Estimates, from a fitted model

the In-Pd compound In1.33Pd0.67 (Pm-3m, cubic)'s room-temperature ML-estimated formation enthalpy is -0.49 eV/atom. the copper iodide CuI2's room-temperature ML-estimated formation enthalpy is -0.28 eV/atom. the Zr-Sn compound Zr8Sn11's room-temperature ML-estimated formation enthalpy is -0.62 eV/atom. the Co-Y-In compound Co2YIn's room-temperature ML-estimated formation enthalpy is -0.35 eV/atom. Co2Ru7's room-temperature ML-estimated formation enthalpy is 0.09 eV/atom. Cu8GeTe6's room-temperature ML-estimated formation enthalpy is -0.12 eV/atom. HoBrO's room-temperature ML-estimated formation enthalpy is -3.32 eV/atom. the tantalum germanide TaGe7's room-temperature ML-estimated formation enthalpy is 0.01 eV/atom. Rb2GeCl4's room-temperature ML-estimated formation enthalpy is -1.65 eV/atom.